Machine-learning estimates (not simulated directly).

We ran ML-HSE06 on Ra2ZnB6O12 (space group C2/m) and found that its estimated bandgap energy is 6.16 eV. We ran ML-HSE06 on Zn2Y2O5 (space group R3m) and found that its estimated bandgap energy is 3.85 eV. When Y18Fe2Te11Pt3Se6 (space group I-4m2) is calculated with ML-HSE06, the estimated bandgap energy is 0.00 eV. When Ca7Ge3N2 (space group I4/mmm, tetragonal) is calculated with ML-HSE06, the estimated bandgap energy is 0.00 eV.